According to ML-r²SCAN, MgAl6FeCuSe12 in C2 has an electron effective mass m* of 13 m_0.
At the ML-HSE06 + spin-orbit coupling level, In0.75Ga0.25As/In0.4375Al0.3125Ga0.25As0.25P0.75 on GaAs(001) (remark: this method failed a lab check) shows a ΔE_c (In₀.₄₃₇₅Al₀.₃₁₂₅Ga₀.₂₅As₀.₂₅P₀.₇₅ relative to In₀.₇₅Ga₀.₂₅As) of 0.8 eV.
According to ML-r²SCAN, AlNi₃(AsO₄)(SO₄)₃ in P-4m2 has an E_form of -1.5 eV atom⁻¹.
According to ML-r²SCAN, the (100) surface of Ba3BiCr4(PO4)8 in P1 has a H adsorption energy (r2SCAN) of -1.7 eV.
At the ML-r²SCAN level, Y₂HfC₂ in P-3m1 shows a plasma energy ħω_p of 3.1 eV.
According to ML-r2SCAN+rVV10, R-3m AgScO2(01-12) on Cmcm InPO4(010) (remark: this method failed a lab check) has an ideal work of separation (W_sep) of 1.0 J/m2.
According to ML-HSE06, a Ca₂YPaN₄(100) slab in P2/m (from the bulk band edges) has an IP of 3.5 eV.
At the ML-HSE06 level, Nb replacing Hf in KNaHfS₃ in C2/m (remark: further charges may be stable) shows a transition level ε(+/0) measured from the VBM of 1.6 eV.